| crystal | symmetry | method | remark | result |
|---|---|---|---|---|
| Ca(111) on AlN(10−10) (wurtzite structure) | - | ML-r2SCAN+rVV10 | this method failed a lab check | work of separation (WoS) 1.7 J m⁻² |
| CH₇ClCuN₂O₆ | Pnma, No. 62 | ML-r2SCAN+U | - | shear elastic modulus 11 GPa |